BaSnBi$_2$ [Cmcm] | ML-r²SCAN+rVV10 | mean imaginary part of the interband dielectric function from 800 to 2500 nm 25.0
MgRuIn$_4$ [R3m] | ML-DFT-r2SCAN | mean imaginary part of the interband dielectric function from 800 to 2500 nm 36.3
Ba$_8$Pt$_3$Cu [R$\bar{3}$m] | ML-r²SCAN+rVV10 | mean imaginary part of the interband dielectric function from 800 to 2500 nm 18.8
Cu8Te3Mo24Se [I4/mmm] | ML-DFT-r2SCAN | mean imaginary part of the interband dielectric function from 800 to 2500 nm 46.3
V$_2$GaAl$_3$ [P6$_3$/mmc] | ML-DFT-r2SCAN | mean imaginary part of the interband dielectric function from 800 to 2500 nm 36.2
Ni4PtIrIn2 [P-6m2] | ML-DFT-r2SCAN | mean imaginary part of the interband dielectric function from 800 to 2500 nm 47.6
Ca$_2$AgAu [P2$_1$/m] | ML-DFT-r2SCAN | mean imaginary part of the interband dielectric function from 800 to 2500 nm 25.4
Ni2PdMgGe2 [P4mm, no. 99] | ML-DFT-r2SCAN | mean imaginary part of the interband dielectric function from 800 to 2500 nm 28.7